trigonal Al3 O14 Sb1 Si2 Sr3 (P321, #150) / ML-r2SCAN meta-GGA / estimated smallest same-k valence-to-conduction gap with SOC 4.96 eV
hexagonal H1 Se1 Y1 (P-6m2, #187) / ML-r2SCAN meta-GGA / estimated smallest same-k valence-to-conduction gap with SOC 2.35 eV
orthorhombic Hf1 In2 O8 Te1 (Cmmm, #65) / ML-r2SCAN meta-GGA / estimated smallest same-k valence-to-conduction gap with SOC 2.08 eV
tetragonal Ag2 Mg1 S4 Sn1 (I-42m, #121) / ML-HSE06 hybrid DFT / estimated smallest same-k valence-to-conduction gap with SOC 1.71 eV
orthorhombic Pb2 S1 Se2 Sn1 (Cmc2$_{1}$, #36) / ML-HSE06 hybrid DFT / estimated smallest same-k valence-to-conduction gap with SOC 1.14 eV
monoclinic Ac1 Cs1 Ru1 S4 (P2$_{1}$/m, #11) / ML-r2SCAN+rVV10 / estimated smallest same-k valence-to-conduction gap with SOC 0.60 eV
triclinic C$_{8}$H$_{24}$AsInSi$_{2}$ (P-1, #2) / ML-r2SCAN+rVV10 / estimated smallest same-k valence-to-conduction gap with SOC 4.06 eV
Ba2MnGeO6 (R-3m) / ML-HSE06 hybrid DFT / estimated smallest same-k valence-to-conduction gap with SOC 3.21 eV
orthorhombic Cd1 Se12 Sn3 Sr3 Zn2 (Ama2, #40) / ML-r2SCAN+rVV10 / estimated smallest same-k valence-to-conduction gap with SOC 1.77 eV
monoclinic Cd2 Se3 Zn1 (Cc, #9) / ML-HSE06 hybrid DFT / estimated smallest same-k valence-to-conduction gap with SOC 1.62 eV
monoclinic Ac2 Ag1 F8 Tl1 (P2/m, #10) / ML-r2SCAN meta-GGA / estimated smallest same-k valence-to-conduction gap with SOC 3.56 eV
triclinic C$_{16}$H$_{12}$N$_{2}$O$_{4}$PbS (P-1, #2) / ML-HSE06 hybrid DFT / estimated smallest same-k valence-to-conduction gap with SOC 3.08 eV